| compound | symmetry | theory | remark | result |
|---|---|---|---|---|
| amorphous 73SiO$_{2}$–27SrO (mol%) | - | ML-r²SCAN with HSE06's shift | a learned potential made the glass; this method failed a lab check | estimated Tauc gap 6.39 eV |
| trigonal Ta$_{5}$Te$_{12}$P$_{4}$S$_{4}$ | P$\bar{3}$ | ML-r²SCAN+rVV10 | - | shear modulus 15.8 GPa |